Surrogate-model predictions

* gallium mononitride (GaN), complex formed by substitutional Hf on the Ga site and substitutional Li on the Ga site: ML-estimated HSE06 (remark: shallow levels aren't counted) (0/-) acceptor level above the valence band 0.73 eV
* elemental silicon (Si), complex formed by a Fe interstitial and a Ni interstitial: surrogate HSE06 (remark: shallow levels aren't counted) (+/0) donor level above the valence band 0.74 eV